## cubic Al(100)/trigonal SrGeTeO<sub>6</sub>(11-20) interface
ML-r2SCAN+rVV10 results
remark: this method failed a lab check
ideal work of separation: 3.52 J/m2

## rhombohedral GeSb<sub>2</sub>Te<sub>4</sub>(0001)/hexagonal Zr(0001) interface, coincidence cell 4
ML-r2SCAN+rVV10 results
remark: this method failed a lab check
ideal work of separation: 2.17 J/m2